Machine-learning estimates, not calculations

| crystal | theory | remark | work of separation [J/m²] |
|---|---|---|---|
| Fm-3m Cu(100) on I41/a SrMoO4(001) | ML-r2SCAN+rVV10 | this method failed a lab check: work of separation | 0.7 |
| rhombohedral HgIn (11-20)/tetragonal CuAu (001) interface | ML-r2SCAN+rVV10 | - | 2.3 |
| Fm-3m NbC(100) on Pm-3m LuPd(110) | ML-r2SCAN+rVV10 | - | 2.2 |
| HfGeO4 (001) (scheelite structure) covered by Pd (111) | ML-r2SCAN+rVV10 | this method failed a lab check: a work of adhesion's change between two substrates | 1.1 |
| cubic ScNiSb (110)/triclinic HfZrO4 (101) [baddeleyite (-101)] interface | ML-r2SCAN+rVV10 | - | 1.5 |
| P-3m1 Ni2In3(01-11) on I-4 Ni3P(100) | ML-r2SCAN+rVV10 | - | 2.7 |
| SnO2 (100) (rutile structure) covered by Ga (010) | ML-r2SCAN+rVV10 | this method failed a lab check: a work of adhesion's change between two substrates | 1.7 |
| orthorhombic TiGe2 (001)/hexagonal Y5Si3 (0001) interface | ML-r2SCAN+rVV10 | - | 2.3 |
| Pbcn FeAl3Si2(001) on P-3m1 Co2AlSi2(01-11) | ML-r2SCAN+rVV10 | - | 2.8 |
| Pnma NiGe(101) on I4/mmm La2O2Te(103) | ML-r2SCAN+rVV10 | this method failed a lab check: work of separation | 1.1 |
| trigonal Te (10-10)/tetragonal MgF2 (100) interface | ML-r2SCAN+rVV10 | - | 0.3 |
| PbWO4 (101) (scheelite structure) covered by AgMg (110) | ML-r2SCAN+rVV10 | this method failed a lab check: a work of adhesion's change between two substrates | 0.8 |
| hexagonal Co (10-10)/hexagonal Ni3N (11-21) interface | ML-r2SCAN+rVV10 | - | 3.9 |
| cubic VIr3 (111)/cubic TbHg (111) interface | ML-r2SCAN+rVV10 | - | 3.7 |
| tetragonal CuAl2 (110)/rhombohedral Sb2Te3 (0001) interface | ML-r2SCAN+rVV10 | this method failed a lab check: work of separation | 0.6 |
| trigonal NiTe2 (0001)/cubic Na2S (111) interface | ML-r2SCAN+rVV10 | this method failed a lab check: work of separation | 0.3 |